Estimates for ideal, clean interfaces

With ML-r²SCAN+rVV10, we obtain for Ta2Ni(101) (I4/mcm) on top of FeCo(110) (Pm-3m) a work of separation W_sep of 5 J m-2. Calculations on Ag(110) (Fm-3m) on top of Rh(110) (Fm-3m) with ML-r²SCAN+rVV10 yield a work of separation W_sep of 2.9 J m-2. Calculations on P6/mmm CoSn(20-21) on I4/mmm TiH2(101) with ML-r²SCAN+rVV10 yield a work of separation W_sep of 2 J m-2. Calculations on AgCl(100) (Fm-3m) on top of Ba2TiO4(001) (P21/c) with ML-r²SCAN+rVV10 yield a work of separation W_sep of 0.9 J m-2. Calculations on Pnma MoGe2(001) on P21/m Ir4Si5(001) with ML-r²SCAN+rVV10 yield a work of separation W_sep of 4 J m-2. With ML-r²SCAN+rVV10, we obtain for V2O5(001) (P21/m) on top of InN(0001)A (P63mc) a work of separation W_sep of 1.4 J m-2. With ML-r²SCAN+rVV10, we obtain for KSmS2(0001) (R-3m) on top of La2O2Te(101) (I4/mmm) a work of separation W_sep of 1 J m-2. Calculations on Hf2Si(211) (I4/mcm) on top of AgI(110) (F-43m) with ML-r²SCAN+rVV10 (remark: this method failed a lab check: work of separation) yield a work of separation W_sep of 1.4 J m-2. With ML-r²SCAN+rVV10, we obtain for V3Sn(100) (Pm-3n) on top of Ag(111) (Fm-3m) a work of separation W_sep of 2.2 J m-2. With ML-r²SCAN+rVV10, we obtain for Cu(110) (Fm-3m) on top of Ir2Si(010) (Pnma) a work of separation W_sep of 3.6 J m-2. With ML-r²SCAN+rVV10, we obtain for P-6m2 WC(10-11) on Pm-3m Fe4N(100) a work of separation W_sep of 5.4 J m-2. Calculations on TiGa3(001) (I4/mmm) on top of InTe(111) (Fm-3m) with ML-r²SCAN+rVV10 yield a work of separation W_sep of 1.5 J m-2.